formula & space group & system & method & remark & result \\
\hline
VRb3O4 & #217 & - & ML-hybrid DFT (HSE06) & - & estimated Eg 5.3 eV \\
bilayer InOBr & - & - & ML-r2SCAN+rVV10 & this method failed a lab check & energy per unit area required to separate the layers 0.21 J m⁻² \\
MoSc2O5 & #12 & Mo vacancy & ML-hybrid DFT (HSE06) & further charges may be stable & ε(0/-) − Ev 0.9 eV \\
HgZn2Mg3Se6 & #5 & - & ML-r2SCAN+rVV10 & without LO-TO splitting & highest phonon wavenumber at q = 0 (without LO–TO splitting) 301 cm⁻¹ \\
Ge3Ir2B2N3 & I4/mmm & neutral N vacancy, N-rich & ML-DFT-PBEsol & - & formation energy 2.9 eV \\
KNbO3/BiScO3 heterojunction, coherently strained to (001)-oriented KTaO3 & - & - & an ML model of a dielectric-dependent hybrid + SOC & this method failed a lab check & conduction band offset ΔEc (positive if lower in KNbO3) 1.3 eV \\
monolayer PdSe2 on PtTe2 & - & - & ML-r2SCAN+rVV10 with HSE06 band edges & this method failed a lab check & φBn 0.8 eV \\
TaK3Te2Se2 & #62 & (211) facet & ML-r2SCAN+rVV10 & - & ionization potential (IP) 4.4 eV \\